Surrogate-model predictions

TbAs(100) (Fm-3m) deposited on BaZnO2(01-12) (P3_121) / ML-predicted r²SCAN+rVV10 (remark: this method failed a lab check: work of separation) / interface separation energy: 1.26 J/m2
P63/mmc Nd(0001) on Fd-3m LaRh2(100) / ML-predicted r²SCAN+rVV10 / interface separation energy: 2.91 J/m2
RhSi(100) (P2_13) deposited on InSb(100) (F-43m) / ML-predicted r²SCAN+rVV10 (remark: this method failed a lab check: work of separation) / interface separation energy: 1.44 J/m2
YZn(100) (Pm-3m) deposited on NdTe(100) (Fm-3m) / ML-predicted r²SCAN+rVV10 / interface separation energy: 1.45 J/m2
Ti3Ge(101) (I-4) deposited on Ti3Al(0001) (P6_3/mmc) / ML-predicted r²SCAN+rVV10 / interface separation energy: 3.79 J/m2
Bi4O7(010) (P-1) deposited on CsN3(100) (I4/mcm) / ML-predicted r²SCAN+rVV10 / interface separation energy: 0.54 J/m2
Pd(001)/GeO2(110) (rutile type) interface / ML-predicted r²SCAN+rVV10 (remark: this method failed a lab check: a work of adhesion's change between two substrates) / work of interfacial separation per unit area: 1.25 J/m2
LaSn3(100) (Pm-3m) deposited on WP2(010) (Cmc2_1) / ML-predicted r²SCAN+rVV10 / interface separation energy: 1.63 J/m2
Ir(111)/spinel-structured MgGa2O4(001) interface / ML-predicted r²SCAN+rVV10 (remark: this method failed a lab check: a work of adhesion's change between two substrates) / work of interfacial separation per unit area: 1.08 J/m2
YGe(010) (Cmcm) deposited on Zr3AlN(001) (Cmcm) / ML-predicted r²SCAN+rVV10 / interface separation energy: 2.59 J/m2
Pm-3m SrTl(111) on Fm-3m Na2Te(111) / ML-predicted r²SCAN+rVV10 (remark: this method failed a lab check: work of separation) / interface separation energy: 0.47 J/m2
Pm-3m Pd3Sn(111) on Pm-3m YMg(111) / ML-predicted r²SCAN+rVV10 / interface separation energy: 3.26 J/m2
MgAl2O4(110) (Fd-3m) deposited on BaNiO3(11-20) (P6_3/mmc) / ML-predicted r²SCAN+rVV10 / interface separation energy: 1.19 J/m2
Pt3Sn(111)/tungsten carbide-structured MoC(10−11) interface / ML-predicted r²SCAN+rVV10 (remark: this method has passed no lab check, and failed one on pairs that react) / work of interfacial separation per unit area: 3.37 J/m2
Pt5Se4(001) (P2_1/c) deposited on NiAl(110) (Pm-3m) / ML-predicted r²SCAN+rVV10 / interface separation energy: 1.82 J/m2
PtSi(100) (Pnma) deposited on Cu2CdSnTe4(101) (I-42m) / ML-predicted r²SCAN+rVV10 (remark: this method failed a lab check: work of separation) / interface separation energy: 1.42 J/m2
Cs(111) (Im-3m) deposited on SrCaSn(001) (Pnma) / ML-predicted r²SCAN+rVV10 (remark: this method failed a lab check: work of separation) / interface separation energy: 0.44 J/m2
LiRhO2(10-14) (R-3m) deposited on InP(100) (F-43m) / ML-predicted r²SCAN+rVV10 / interface separation energy: 1.69 J/m2
ScPt(110) (Pm-3m) deposited on LaRhO3(100) (Pnma) / ML-predicted r²SCAN+rVV10 (remark: this method failed a lab check: work of separation) / interface separation energy: 3.64 J/m2
PaAs(100) (Fm-3m) deposited on Ti2AlN(0001) (P6_3/mmc) / ML-predicted r²SCAN+rVV10 / interface separation energy: 3.19 J/m2
YB2(10-11) (P6/mmm) deposited on Al2O3(01-12) (R-3c) / ML-predicted r²SCAN+rVV10 (remark: this method failed a lab check: work of separation) / interface separation energy: 1.83 J/m2
Pt(100) (Fm-3m) deposited on YbIn(110) (Pm-3m) / ML-predicted r²SCAN+rVV10 / interface separation energy: 4.35 J/m2
Al(110) (Fm-3m) deposited on CrO2(101) (P4_2/mnm) / ML-predicted r²SCAN+rVV10 / interface separation energy: 2.61 J/m2
Au(110) (Fm-3m) deposited on CsCuO(110) (Cmcm) / ML-predicted r²SCAN+rVV10 (remark: this method failed a lab check: work of separation) / interface separation energy: 0.53 J/m2
Fm-3m YP(100) on P63/mmc Ti3AlC2(0001) / ML-predicted r²SCAN+rVV10 / interface separation energy: 2.54 J/m2
Ag2GeS3(010) (Cmc2_1) deposited on OsSb2(010) (Pnnm) / ML-predicted r²SCAN+rVV10 / interface separation energy: 0.88 J/m2
Pt(111) on MgTiO3(0001) (ilmenite structure) / ML-predicted r²SCAN+rVV10 (remark: this method failed a lab check: a work of adhesion's change between two substrates) / work of interfacial separation per unit area: 1.01 J/m2
F-43m AlP(111)B on Fm-3m RaF2(111) / ML-predicted r²SCAN+rVV10 / interface separation energy: 1.03 J/m2
Pd(100) (Fm-3m) deposited on ZrRu(100) (Pm-3m) / ML-predicted r²SCAN+rVV10 / interface separation energy: 5.29 J/m2
PbSe(110) (Fm-3m) deposited on Na3OCl(100) (Pm-3m) / ML-predicted r²SCAN+rVV10 / interface separation energy: 0.63 J/m2
Ti3AlN(111) (Pm-3m) deposited on Pd(111) (Fm-3m) / ML-predicted r²SCAN+rVV10 / interface separation energy: 5.31 J/m2
I4/mmm HfH2(101) on R-3m MgCN2(01-12) / ML-predicted r²SCAN+rVV10 (remark: this method failed a lab check: work of separation) / interface separation energy: 0.76 J/m2